Within ML-r²SCAN and HSE06, Na₂CoP₂O₇ [P4₂/mnm, no. 136] is found to have a highest polar longitudinal optical phonon frequency of 1230 cm^-1.

Within ML-DFT-r2SCAN, In3AlP4 [P-43m] is found to have a highest polar longitudinal optical phonon frequency of 417 cm^-1.

Within ML-r²SCAN+rVV10 and r²SCAN, Sc₂GeICl [P3̄m1, no. 164] is found to have a highest polar longitudinal optical phonon frequency of 315 cm^-1.

SrLaZnNbO₆ [P1, no. 1] was studied in ML-DFT-r2SCAN, where its highest polar longitudinal optical phonon frequency equals 743 cm^-1.

Hf₇Sn₈GeO₃₂ [Fmmm, no. 69] was studied in ML-DFT-r2SCAN, where its highest polar longitudinal optical phonon frequency equals 788 cm^-1.

Within ML-DFT-r2SCAN, Rb2Se2O7 [C2/c] is found to have a highest polar longitudinal optical phonon frequency of 975 cm^-1.

Within ML-DFT-r2SCAN, GdMg2C3O9 [R-3c] is found to have a highest polar longitudinal optical phonon frequency of 1637 cm^-1.

Ca₂ThBeHg₃Te₈ [Cc, no. 9] was studied in ML-r²SCAN+rVV10 and r²SCAN, where its highest polar longitudinal optical phonon frequency equals 411 cm^-1.

C₆H₁₂Br₂GeSe₂ [Cmc2₁, no. 36] was studied in ML-r²SCAN and r²SCAN+rVV10, where its highest polar longitudinal optical phonon frequency equals 3158 cm^-1.

CaSnTi₂S₇ [C2, no. 5] was studied in ML-DFT-r2SCAN, where its highest polar longitudinal optical phonon frequency equals 429 cm^-1.

RaMn₂F₆ [P3̄1m, no. 162] was studied in ML-r²SCAN+U and HSE06, where its highest polar longitudinal optical phonon frequency equals 446 cm^-1.

orthorhombic LiTiO(PO₄) was studied in ML-DFT-r2SCAN, where its highest polar longitudinal optical phonon frequency equals 1223 cm^-1.

KSi3O3N3H3Cl [P21/c] was studied in ML-r²SCAN and r²SCAN+rVV10, where its highest polar longitudinal optical phonon frequency equals 3718 cm^-1.

Within ML-r²SCAN+rVV10 and HSE06, GaSnTaO₆ [P6₃22, no. 182] is found to have a highest polar longitudinal optical phonon frequency of 802 cm^-1.

CsCaH₃ [P6₃/mmc, no. 194] was studied in ML-DFT-r2SCAN, where its highest polar longitudinal optical phonon frequency equals 1094 cm^-1.

Within ML-r²SCAN+rVV10 and r²SCAN, Tl3SbS3 [R3m] is found to have a highest polar longitudinal optical phonon frequency of 338 cm^-1.

La₂GeCl₂ [P3̄m1, no. 164] was studied in ML-r²SCAN and r²SCAN+rVV10, where its highest polar longitudinal optical phonon frequency equals 239 cm^-1.

Within ML-DFT-r2SCAN, ZrTa₂O₇ [Pa3̄, no. 205] is found to have a highest polar longitudinal optical phonon frequency of 951 cm^-1.

K16BaTh8Se21S4 [C2/m] was studied in ML-r²SCAN and r²SCAN+rVV10, where its highest polar longitudinal optical phonon frequency equals 281 cm^-1.

K3Cu3Ta2S8 [P1] was studied in ML-r²SCAN and r²SCAN+rVV10, where its highest polar longitudinal optical phonon frequency equals 447 cm^-1.

Within ML-r²SCAN and HSE06, Mn3CrFeS6 [C2/m] is found to have a highest polar longitudinal optical phonon frequency of 356 cm^-1.

Sr₃YZrAuSe₇ [C2/m, no. 12] was studied in ML-r²SCAN and r²SCAN+rVV10, where its highest polar longitudinal optical phonon frequency equals 244 cm^-1.

Within ML-DFT-r2SCAN, CaAlGeN3 [P21] is found to have a highest polar longitudinal optical phonon frequency of 899 cm^-1.

Ho₃BiS₆ [P3, no. 143] was studied in ML-r²SCAN and r²SCAN+rVV10, where its highest polar longitudinal optical phonon frequency equals 331 cm^-1.

Al12ZnCr2Cl2O32 [P21/c] was studied in ML-DFT-r2SCAN, where its highest polar longitudinal optical phonon frequency equals 1069 cm^-1.

Within ML-DFT-r2SCAN, BaGaON [Pca2₁, no. 29] is found to have a highest polar longitudinal optical phonon frequency of 721 cm^-1.

Within ML-DFT-r2SCAN, Sr₄RhTaO₈ [Cmmm, no. 65] is found to have a highest polar longitudinal optical phonon frequency of 815 cm^-1.

Within ML-DFT-r2SCAN, Rb3LiP2O7 [C2221] is found to have a highest polar longitudinal optical phonon frequency of 1186 cm^-1.

Within ML-r²SCAN and r²SCAN+rVV10, Rb₃In₂Br₉ [P6₃/mmc, no. 194] is found to have a highest polar longitudinal optical phonon frequency of 231 cm^-1.

CaY4Si5O17 [P21/m] was studied in ML-DFT-r2SCAN, where its highest polar longitudinal optical phonon frequency equals 1131 cm^-1.

BaGa2ZrO6 [R-3] was studied in ML-DFT-r2SCAN, where its highest polar longitudinal optical phonon frequency equals 707 cm^-1.

Within ML-r²SCAN and HSE06, SrAl2Se4 [Cccm] is found to have a highest polar longitudinal optical phonon frequency of 420 cm^-1.